Within ML-r²SCAN+D3, As13Ga26S61 glass (remark: a learned potential made the glass) is found to have a formation energy per atom of -0.5 eV atom⁻¹.
S13Se87 glass was studied in ML-r²SCAN+D3 (remark: a learned potential made the glass), where its formation energy per atom equals 0.1 eV atom⁻¹.